{"formula": "Sr2HoSbO6", "sg": "P21/c", "xc": "ML-DFT-r2SCAN", "volume [Å³/atom]": 13.9}
{"formula": "Zr8Ga2CN6", "sg": "P1", "xc": "ML-DFT-r2SCAN", "resistivity times mean free path [×10⁻¹⁶ Ω m²]": 23.4}